These calculated values have been blurred a little, so none is exact

| Formula | Space group | System | Method | Remark | Result |
|---|---|---|---|---|---|
| monoclinic HfO2 | P21/c | Ti on Hf's site next to interstitial H | approximate HSE06 | - | transition level above valence band (-2/-3) 5.28 eV |
| monoclinic zirconium(IV) oxide | - | Cl–O defect pair (Cl_O–Oᵢ) | approximate HSE06 | - | transition level above valence band (+1/-1) 2.34 eV |
| alpha-quartz silicon(IV) oxide | P3₂21, #154 | Sn–vacancy defect pair (Sn_Si–Va_Si) | approximate HSE06 | Sn_Si–v_Si(-1) can rearrange into a lower defect; Sn_Si–v_Si(-2) can rearrange into a lower defect; Sn_Si–v_Si(-2) may not be converged; Sn_Si–v_Si can rearrange into a lower defect | transition level above valence band (-1/-2) 4.79 eV |
| ZB gallium monoarsenide | - | Te–H defect pair (Te_As–Hᵢ) | approximate HSE06 | - | transition level above valence band (+2/0) 0.55 eV |
| rock salt magnesium monoxide | - | Sc–Ti defect pair (Sc_Mg–Ti_Mg) | approximate HSE06 | - | transition level above valence band (+1/0) 5.32 eV |
| diamond cubic elemental silicon | Fd3̄m, #227 | Au–B defect pair (Au_Si–B_Si) | approximate HSE06 | at or just beyond a band edge in HSE06 | transition level above valence band (+2/+1) -0.7 eV |
| wurtzite AlN | P63mc | Ca on Al's site | approximate HSE06 | - | transition level above valence band (+1/0) 0.58 eV |
| α-aluminum(III) oxide | R3̄c, #167 | F–H defect pair (F_O–Hᵢ) | approximate HSE06 | a lower state of F_O–H_i(+3) may be missing | transition level above valence band (+3/+2) 0.53 eV |
| hexagonal lanthanum sesquioxide | - | F–vacancy defect pair (F_O–Va_O) | approximate HSE06 | - | transition level above valence band (+2/+1) 4.36 eV |
| BN | F-43m | Mg on B's site next to a vacancy of B | approximate HSE06 | Mg_B–v_B(0) can rearrange into a lower defect; Mg_B–v_B can rearrange into a lower defect | transition level above valence band (0/-1) 1.43 eV |
| beta-Ga2O3 | C2/m | Zn on Ga's site next to Zn on Ga's site | approximate HSE06 | - | transition level above valence band (-1/-2) 1.42 eV |
| zinc blende indium monophosphide | - | vacant P site | approximate HSE06 | - | transition level above valence band (+1/-1) 0.7 eV |
| bixbyite diindium trioxide | Ia3̄, #206 | W–H defect pair (W_In–Hᵢ) | approximate HSE06 | - | transition level above valence band (+4/+3) 1.92 eV |
| zircon-type hafnium(IV) silicate | - | B–N defect pair (B_Si–N_O) | approximate HSE06 | B_Si–N_O(+4) has rearranged away from the named sites | transition level above valence band (+4/+3) 0.99 eV |
| quartz-type germanium(IV) oxide | - | Al–Y defect pair (Al_Ge–Y_Ge) | approximate HSE06 | Al_Ge–Y_Ge can rearrange into a lower defect; the host may rearrange around Al_Ge–Y_Ge(+2) | transition level above valence band (+2/0) 0.45 eV |
| beta-trisilicon tetranitride | - | Al–Mg defect pair (Al_Si–Mg_Si) | approximate HSE06 | - | transition level above valence band (-2/-3) 2.86 eV |